Neural-network predictions (not simulated directly).

| Formula | Symmetry | Functional | VB spin-splitting coefficient α [eV Å] |
|---|---|---|---|
| Ge7Bi4Te13 | Fd-3m, #227 | ML-r2SCAN + spin-orbit coupling | 0.0000 |
| Ba2TiO3F2 | P4/nmm, #129 | ML-r2SCAN + spin-orbit coupling | 0.0000 |
| Sr2PtZrO6 | Fm-3m, #225 | ML-r2SCAN + spin-orbit coupling | 0.0000 |
| (C6H8N4)Br2 | C2/m, #12 | ML-r2SCAN + spin-orbit coupling | 0.0000 |